Machine-learning estimates, not calculations

estimated r2SCAN+rVV10 run on Sn (110) [I41/amd] deposited on Ti5Al2C3 (0001) [R-3m] finished: work of separation = 3.28 J/m²
estimated r2SCAN+rVV10 run on TmTl (111) [Pm-3m] deposited on CuAu (101) [P4/mmm] finished: work of separation = 2.43 J/m²
estimated r2SCAN+rVV10 run on RbDyO2 (10-14) [R-3m] deposited on AgGaTe2 (101) [I-42d] finished: work of separation = 0.46 J/m²
estimated r2SCAN+rVV10 run on Fm-3m HoAs(100) on R-3m NaInSe2(10-14) (remark: this method failed a lab check: work of separation) finished: work of separation = 1.05 J/m²